Mg4Te26O3(TeO3) [#150]; ML-r2SCAN+rVV10; ρ_calc 5.8 g/cm^3
Rb2MgCl4 [I4/mmm]; ML-r2SCAN+rVV10; phonon contribution to the Helmholtz free energy (T = 298 K) -42 meV atom⁻¹
SrC(AsO4)2 [#15]; ML-r2SCAN; energy offset between the first and second valence bands 0.00 eV
InBiO3 [R-3]; ML-r2SCAN; c-axis hole mass mh,c 4 m_e
Cr2P2IrSe8 [#100], at T = 300 K; ML-r2SCAN+rVV10; isochoric heat capacity Cv 1.7 MJ/(m³ K)
La4PtPd2Al [#129]; ML-r2SCAN; E_form (SOC) -0.8 eV/atom
Ag2Au8Tm [#12]; ML-r2SCAN; 400–700 nm absorption cross section per volume of a sphere in water in the small-particle limit 27 μm²/μm³
ZrPd2Ga3(10-11) surface [#191]; ML-r2SCAN; mean tensile surface stress (τ11 + τ22)/2 1.9 N/m
RuO2(101) deposited on NaBr(110); ML-r2SCAN+rVV10 with HSE06 band edges (remark: this method failed a lab check); hole barrier height 2.7 eV
Rb3Co2F7 [#5]; ML-r2SCAN+U shifted to the HSE06 gap; estimated blueshift of the absorption onset from the bandgap 0.80 eV
Na2B4O7 [#2]; ML-r2SCAN; estimated lowest direct bandgap 5.8 eV
Tb3Co2Ge4 [#12]; ML-r2SCAN; S-wave velocity VS 2.6 km/s
Ba3Lu4ZnO10 [R3]; ML-r2SCAN; highest longitudinal piezoelectric charge constant d 5 pC/N
K3AuS2 [P1]; ML-r2SCAN shifted to the HSE06 gap; refractive index n (λ → ∞) 1.9
Ba2Sn(PO4)2 [C2/m]; ML-r2SCAN; K 52 GPa
ordered LaAl0.5Ga0.5 [#129]; ML-r2SCAN; crystal binding energy relative to isolated atoms 4.1 eV/atom